crystal & functional & remark & Young's modulus [GPa] \\
\hline
amorphous Si60La25Pb15 oxide & ML-r²SCAN+rVV10 & a learned potential made the glass & 62 \\